compound; symmetry; functional; B [GPa]
Ti2CBi; R-3m; ML-r2SCAN meta-GGA; 118
Nb3RuPt2; Pmma; ML-r2SCAN meta-GGA; 245
Zn2LaAu6; P6/mmm; ML-r2SCAN meta-GGA; 103
Au₃Pt₃PdCo; P6₃/mmc, #194; ML-r2SCAN meta-GGA; 197
YPtHg; P-62m; ML-r2SCAN meta-GGA; 111
BeSi15; P-1; ML-r2SCAN+rVV10; 93
PtSrN₂; Pbca, #61; ML-r2SCAN meta-GGA; 81
Ti₃ScO₆; R-3, #148; ML-r2SCAN meta-GGA; 189
SrB₂S₄; R-3c, #167; ML-r2SCAN+rVV10; 26
PtPAs; P2₁3, #198; ML-r2SCAN meta-GGA; 172
Fe₄AsP₂S₅N₇; P-1, #2; ML-r2SCAN+rVV10; 46
RuBe₆Mg₄N₈; P-1, #2; ML-r2SCAN meta-GGA; 174
Mg₃CuHf₄; P-6m2, #187; ML-r2SCAN meta-GGA; 82
PtCuO₃; Cmmm, #65; ML-r2SCAN meta-GGA; 203
Ni₂CoW; I4/mmm, #139; ML-r2SCAN meta-GGA; 261
In₁₁Ca₃; Immm, #71; ML-r2SCAN meta-GGA; 43
IrNaS₂; P6₃22, #182; ML-r2SCAN meta-GGA; 68
Cr₈Se₂₁; P-1, #2; ML-r2SCAN+U; 32
Ti2Cr2ReB2C3; C2/m; ML-r2SCAN meta-GGA; 266
Pt2ZnGa4; R-3m; ML-r2SCAN meta-GGA; 107
RbSr3Si3Ni6Sn; P3m1; ML-r2SCAN meta-GGA; 48
Nb₄MnC₅; I4/mmm, #139; ML-r2SCAN meta-GGA; 280
CuNi₁₅Co₃₂; Cm, #8; ML-r2SCAN meta-GGA; 220
Zr4MoC5; R-3m; ML-r2SCAN meta-GGA; 250
ZrMgSO₆; P4₂nm, #102; ML-r2SCAN meta-GGA; 175
PdHo₂Ge₂; P4/mbm, #127; ML-r2SCAN meta-GGA; 102
Zn₄Rh₂Bi₃; C2/m, #12; ML-r2SCAN meta-GGA; 72
IrNi₃; Pmm2, #25; ML-r2SCAN meta-GGA; 242
Na2LiInF6; P21/c; ML-r2SCAN meta-GGA; 52
Sn₂O; Pn-3m, #224; ML-r2SCAN meta-GGA; 56
V₃PtSc₄; P4/mmm, #123; ML-r2SCAN meta-GGA; 87
Ti2Pt9Al; P4/mmm; ML-r2SCAN meta-GGA; 255